Predictions of a model fitted to DFT for real and hypothetical materials (not calculations).

compound	symmetry	system	functional	remark	result
ZrV4O12	R-3	-	ML-r²SCAN+U	-	conduction-band effective mass 1.9 m0
C8H8FNO2	P21/c	(112) surface, from the bulk band edges	ML-DFT (r2SCAN)	-	VBM depth below vacuum 6.0 eV
amorphous Si68Sr18Mg14 oxide	-	-	ML-hybrid DFT (HSE06)	a learned potential made the glass	predicted Eg including tail states 5.5 eV
HfEr2O5	Pnma, #62	Er-on-Hf antisite	ML-r²SCAN with HSE06 band edges	further charges may be stable; 4f levels left out	(0/−1) thermodynamic transition level above the valence band edge 0.9 eV
Ba(ClO3)2·H2O	C2/c, #15	substitutional K impurity at the Ba site	ML-r²SCAN with HSE06 band edges	further charges may be stable	(0/−1) thermodynamic transition level above the valence band edge 1.8 eV
Pb4TeBr6	Cm	-	ML-hybrid DFT (HSE06)	-	predicted electronic band gap 2.4 eV
BiCs3F6	P2_1/c, #14	-	ML-DFT (r2SCAN)	-	conduction-band effective mass 2.1 m0
junction between InxAl1−xSb (x = 0.25) and ZnxMg1−xTe (x = 0.5), coherently strained to (001)-oriented MgS0.3125Te0.6875	-	-	ML-HSE06 + SOC	this method failed a lab check	valence band offset of the first layer with respect to the second layer 0.9 eV
I-42m Cu2ZnSiTe4(103) on R-3m YSF(0001)	-	-	ML-r²SCAN+rVV10 with HSE06 band edges	-	valence band offset of the film with respect to the substrate 2.0 eV
amorphous Ge49H34N17 (ρ = 1.855 g/cm³)	-	-	ML-r²SCAN+rVV10	a learned potential made the glass	Young's modulus of elasticity 59 GPa
Ga4GeO8	C2/m	V on Ge's site, in the growth that favours it most	ML-r²SCAN with HSE06 band edges	further charges may be stable	formation energy ΔEf with the Fermi level at the center of the bandgap 0.1 eV
TlBiHf2(BO3)4	P-1	-	ML-r²SCAN+rVV10	-	G 40 GPa
YNi on β-Ga2O3(100)	-	-	ML-DFT (r2SCAN)	-	interfacial energy σ -4.6 J/m2
Au3OTe4	Pm-3m	(310) surface	ML-r²SCAN+rVV10	-	surface energy σ 0.4 J/m2
crystalline Ta3NbC4 on amorphous HfO2	-	-	ML-DFT (r2SCAN)	a learned potential made the glass; this method failed a lab check	eWF 4.0 eV
amorphous (Y2O3)0.299(SiO2)0.519(SrO)0.182	-	-	ML-DFT (r2SCAN)	a learned potential made the glass	formation energy per atom -3.4 eV per atom